Surrogate-model predictions

When VNi3 on Ge(111) is calculated with ML-r²SCAN, the interface energy is 0.59 J/m². When the (110) surface of MgNb2CrB5 (space group F-43m) is calculated with ML-RPBE, the adsorption energy of H by RPBE is -0.77 eV.